Machine-learning estimates for materials that may not exist.

formula; symmetry; method; refractive-index anisotropy at 589 nm
Ta2La4O9; Pbcn; ML-r²SCAN+U; 0.33
Ni2SrCa3Te6; C2/m; ML-r²SCAN+rVV10 shifted to the HSE06 gap; 0.36
SrMgPtO4; Imma; ML-r²SCAN+U shifted to the HSE06 gap; 0.174
FrReF6; R-3m; ML-r²SCAN shifted to the HSE06 gap; 0.037
Cs2Rb2Cd3O5; P-1; ML-r²SCAN shifted to the HSE06 gap; 0.120
Rb2KNpCl6; P21/c; ML-r²SCAN+rVV10 shifted to the HSE06 gap; 0.0082
ordered Si0.5Ge0.5F3; P2/c; ML-r²SCAN+rVV10 shifted to the HSE06 gap; 0.039
Cd3GaInSe4; I-4m2; an ML model of an independent-particle absorption spectrum (r²SCAN+rVV10, shifted to HSE06's gap); 0.199
GaZnO3; P21/c; ML-r²SCAN shifted to the HSE06 gap; 0.185
Ba5V3As2H8F12; P-1; ML-r²SCAN+U shifted to the HSE06 gap; 0.29
CsLi2Hg2Cl3F4; R3m; ML-r²SCAN+rVV10 shifted to the HSE06 gap; 0.093
Be2Ge5N8; C2/m; ML-r²SCAN shifted to the HSE06 gap; 0.041